# A fitted model's guesses for possibly hypothetical materials

| compound | space group | system | functional | remark | transition level above valence band (0/-1) [eV] |
|---|---|---|---|---|---|
| Mg2(BiO3)F | #62 | Br_F | ML-r2SCAN with HSE06 band edges | further charges may be stable | 3.77 |